P63mc CdS(11-20) on R-3c Ga2O3(01-12) | ML-r2SCAN+rVV10 with HSE06 band edges | ΔE_v (film relative to the substrate) 1.61 eV
CuInZrS3 (P21/m) | ML-r²SCAN | ΔH_f -1.09 eV atom⁻¹
BaLaAgPAuSe₄(011̄) (P1̄, triclinic), from the bulk band edges | ML-r2SCAN+rVV10 | E_vac − E_VBM 4.90 eV
Tm₅S₇(001) (C2/m, monoclinic) | ML-RPBE | ΔE_CO* (RPBE) -0.67 eV
GaSb(001) covered by PtZn | ML-r²SCAN | interface energy 0.58 J/m²
amorphous Sr74Te15Ta11 oxynitride with 37% N | an ML model of a learned potential | mass density ρ_m 4.71 g/cc
amorphous Ni47Al34K19 oxide | ML-r2SCAN+rVV10 (remark: a learned potential made the glass) | formation energy per atom (E_form) -2.31 eV atom⁻¹
PbTiO3/AgTaO3 on Y0.5Bi0.5Ga0.25Lu0.75O3(001) | an ML model of a dielectric-dependent hybrid + SOC (remark: this method failed a lab check) | ΔE_v (first layer relative to the second layer) 0.49 eV
Ba₂SrAlHg₃As₅ (Pnma, orthorhombic) | ML-r²SCAN | ε_∞ (r2SCAN) 13.0
CaBe₇Cd₁₆Se₁₆S₈ (Pm, monoclinic) | ML-HSEsol | ΔH_f -0.85 eV atom⁻¹
Os(0001)/Zr-terminated SrZrO₃(101) interface | ML-r2SCAN+rVV10 with HSE06 band edges | n-type Schottky barrier 2.34 eV
Ta₀.₇₉Ba₀.₂₁O₂.₁₈₅ glass | ML-r2SCAN+rVV10 (remark: a learned potential made the glass) | formation energy per atom (E_form) -3.14 eV atom⁻¹
Y3Al5O12 (Ia-3d), Zr on Y's site | ML-HSE06 (remark: further charges may be stable) | charge-state transition level (+/0) referenced to the VBM 4.96 eV
amorphous Si78Na14Ti8 oxide | ML-r2SCAN+rVV10 (remark: a learned potential made the glass) | Young's modulus E 59 GPa
Cu₂ZnAlSe₄(001) (I4̄2m, tetragonal) | ML-r²SCAN | surface energy 0.46 J/m²
Ce₄NSe₃Cl₃(010) (Cmc2₁, orthorhombic) | ML-r²SCAN | surface energy 0.31 J/m²